These calculated values have been blurred a little, so none is exact

alpha-Al2O3 [R-3c], vacancy of Al next to a vacancy of O
functional: approximate HSE06
remark: v_Al–v_O(+3) can rearrange into a lower defect; the host may rearrange around v_Al–v_O(+3); the host may rearrange around v_Al(+1); v_Al can rearrange into a lower defect
binding energy E_b for V_Al⁺ + V_O²⁺ → (V_Al–V_O)³⁺ (positive if bound): 1.42 eV

quartz (SiO2) [P3_221], Hf_Si–Ga_Si center
functional: approximate HSE06
remark: Ga_Si–Hf_Si(0) has rearranged away from the named sites
binding energy E_b for neutral pair from neutral constituents (positive if bound): 0 eV

monoclinic HfO2 [P2_1/c], H_i–Sn_Hf center
functional: approximate HSE06
binding energy E_b for Sn_Hf⁰ + H_i⁺ → (Sn_Hf–H_i)⁺ (positive if bound): 0.11 eV

GaN, Zn_Ga–Li_Ga center
functional: approximate HSE06
remark: the host may rearrange around Li_Ga–Zn_Ga(+1); a lower state of Li_Ga–Zn_Ga(+1) may be missing
binding energy E_b for Fermi level at the valence band maximum (positive if bound): 1.32 eV